Estimates from a network trained on simulations for materials that may not exist (not first-principles results)

[ML-r²SCAN+rVV10] amorphous Hf60Ba26Y8Si6 oxide (remark: a learned potential made the glass): density = 7.34 g cm⁻³